{"compound": "In2Se3", "space_group": "I41/amd", "system": "F-for-Se substitution", "method": "ML-HSE06", "remark": "further charges may be stable", "transition level above valence band (+1/0) [eV]": 1.2}
{"compound": "crystalline TaC on top of a-Al2O3", "method": "ML-r²SCAN", "remark": "a learned potential made the glass; this method failed a lab check", "effective work function [eV]": 3.8}